formula  symmetry  system  method  remark  result
arsenopyrite-type IrN<sub>2</sub>  -  interstitial H atom (H<sub>i</sub>)  an ML model of the study of a defect (r2SCAN, against HSE06's band edges)  further charges may be stable  energy of formation of the defect with the Fermi energy at the gap centre, in the growth limit that favours it 2.79 eV
Sr<sub>2</sub>Sn<sub>3</sub>O<sub>8</sub>  C2/m, No. 12  Sm on the Sr site (SmSr), defect formation energy minimized over growth conditions  ML-r2SCAN+rVV10 with HSE06 band edges  further charges may be stable  defect formation enthalpy with the Fermi energy at midgap -0.82 eV
fischesserite Ag<sub>3</sub>AuSe<sub>2</sub>  -  N on the Se site (NSe), defect formation energy minimized over growth conditions  ML-r2SCAN with HSE06 band edges  further charges may be stable  defect formation enthalpy with the Fermi energy at midgap 3.96 eV
ZrS3  P21/m  interstitial H, in the growth that favours it most  ML-r2SCAN+rVV10 with HSE06 band edges  further charges may be stable  defect formation enthalpy with the Fermi energy at midgap 1.34 eV
CsGdHgSe<sub>3</sub>  Cmcm, No. 63  interstitial H atom (H<sub>i</sub>)  an ML model of the study of a defect (r2SCAN, against HSE06's band edges)  further charges may be stable  energy of formation of the defect with the Fermi energy at the gap centre, in the growth limit that favours it 1.51 eV
KCr<sub>3</sub>Te<sub>3</sub>  P6<sub>3</sub>/m, No. 176  Te interstitial (Te<sub>i</sub>), defect formation energy minimized over growth conditions  ML-r2SCAN with HSE06 band edges  further charges may be stable  defect formation enthalpy with the Fermi energy at midgap 1.49 eV
La<sub>3</sub>SbS<sub>6</sub>  Cmc2<sub>1</sub>, No. 36  Sn on the Sb site (SnSb), defect formation energy minimized over growth conditions  ML-r2SCAN+rVV10 with HSE06 band edges  further charges may be stable  defect formation enthalpy with the Fermi energy at midgap 0.31 eV
Ag<sub>6</sub>GeO<sub>4</sub>(SO<sub>4</sub>)  I4<sub>1</sub>/amd, No. 141  Ga on the Ge site (GaGe)  an ML model of the study of a defect (r2SCAN, against HSE06's band edges)  further charges may be stable  energy of formation of the defect with the Fermi energy at the gap centre, in the growth limit that favours it 1.12 eV
GaAl<sub>3</sub>O<sub>6</sub>  P2<sub>1</sub>/c, No. 14  interstitial H atom (H<sub>i</sub>)  an ML model of the study of a defect (r2SCAN, against HSE06's band edges)  further charges may be stable  energy of formation of the defect with the Fermi energy at the gap centre, in the growth limit that favours it 0.98 eV
Bi<sub>3</sub>Ga<sub>5</sub>O<sub>12</sub>  Ia-3d, No. 230  interstitial Cu atom (Cu<sub>i</sub>)  an ML model of the study of a defect (r2SCAN, against HSE06's band edges)  further charges may be stable  energy of formation of the defect with the Fermi energy at the gap centre, in the growth limit that favours it 2.97 eV
MgZn<sub>7</sub>Se<sub>8</sub>  F-43m, No. 216  Sc on the Zn site (ScZn), defect formation energy minimized over growth conditions  ML-r2SCAN with HSE06 band edges  further charges may be stable  defect formation enthalpy with the Fermi energy at midgap 0.53 eV
Cd<sub>4</sub>TeSe<sub>3</sub>  R3m, No. 160  Co on the Cd site (CoCd), defect formation energy minimized over growth conditions  ML-r2SCAN+rVV10 with HSE06 band edges  further charges may be stable  defect formation enthalpy with the Fermi energy at midgap 0.30 eV
Ba<sub>4</sub>Al<sub>5</sub>SiAsO<sub>12</sub>  I-4, No. 82  C on the O site (CO)  an ML model of the study of a defect (r2SCAN, against HSE06's band edges, with one trapped carrier's self-interaction removed)  further charges may be stable  energy of formation of the defect with the Fermi energy at the gap centre, in the growth limit that favours it 3.27 eV
ScAl3C3  P63/mmc  interstitial H, in the growth that favours it most  ML-r2SCAN with HSE06 band edges  further charges may be stable  defect formation enthalpy with the Fermi energy at midgap 1.00 eV
MgCdTe2  Pmc21  interstitial H  an ML model of the study of a defect (r2SCAN, against HSE06's band edges)  further charges may be stable  energy of formation of the defect with the Fermi energy at the gap centre, in the growth limit that favours it 1.98 eV
MgCd3O4  P-43m  Tm on Cd's site, in the growth that favours it most  ML-r2SCAN with HSE06 band edges  further charges may be stable  defect formation enthalpy with the Fermi energy at midgap -0.98 eV